{"compound": "MoBiMnSb6", "space_group": "P42nm", "method": "ML-r2SCAN+U", "stiffness coefficient c66 [GPa]": 65}
{"compound": "LaMg2Sb3", "space_group": "Cmmm", "method": "ML-r²SCAN", "stiffness coefficient c66 [GPa]": 23}
{"compound": "Al4C2TeS", "space_group": "I-4", "method": "ML-r²SCAN", "stiffness coefficient c66 [GPa]": 82}
{"compound": "Mn12Nb7V2Pt3", "space_group": "Cm", "method": "ML-r²SCAN", "stiffness coefficient c66 [GPa]": 80}
{"compound": "Na6CuSi2O8", "space_group": "P-1", "method": "ML-r²SCAN", "stiffness coefficient c66 [GPa]": 35}
{"compound": "Ti2Mn2BaO7", "space_group": "Imm2", "method": "ML-r2SCAN+U", "stiffness coefficient c66 [GPa]": 66}
{"compound": "Hf2Cu3F14", "space_group": "P-1", "method": "ML-r²SCAN", "stiffness coefficient c66 [GPa]": 25}
{"compound": "ScS2", "space_group": "P21/c", "method": "ML-r²SCAN", "stiffness coefficient c66 [GPa]": 43}